Output of a DFT surrogate for known or invented materials (not calculations)

Formula  Space group  Case  Functional  Remark  Result
La5MgGe6Ir8  I-42m  -  ML-r2SCAN  -  electrical resistivity at 300 K 99 μΩ·cm
CdGa2O4  P21/m  -  ML-r2SCAN  -  enthalpy of formation -1.8 eV/atom
(100) Ca2Sr3N3F surface  Cmce, No. 64  -  ML-r2SCAN  -  IP 2.0 eV
SmInSe3  Pna2_1, No. 33  -  ML-r2SCAN  -  CBM effective mass 0.7 m_e
(010) GdPS surface  Pnma, No. 62  from the bulk band edges  ML-r2SCAN  -  IP 4.8 eV
TlSrTeI  I-42d  (111) surface, from the bulk band edges  ML-r2SCAN+rVV10  -  IP 5.0 eV
PtTe2/WSSe monolayer (Se side down)  -  -  ML-r2SCAN+rVV10  -  work of adhesion W_adh for rigid separation 0.3 J/m^2
La2Te3  I-42d, No. 122  V_La  ML-HSE06  further charges may be stable  (+1/0) charge transition level above the VBM 0.2 eV
CoSi2(110)/WSi2N4 monolayer  -  -  ML-r2SCAN+rVV10 with HSE06 band edges  this method failed a lab check  E_c − E_F at the interface 1.8 eV
a-SiC0.056N0.333 (ρ = 2.488 g/cm³)  -  -  ML-r2SCAN+rVV10  a learned potential made the glass  E-modulus 148 GPa
BaTi30Mo6N39  Cm, No. 8  -  ML-r2SCAN  -  enthalpy of formation -1.6 eV/atom
crystalline NbTaC2 on amorphous HfO2  -  -  ML-r2SCAN  a learned potential made the glass; this method failed a lab check  effective workfunction Φ_eff 4.0 eV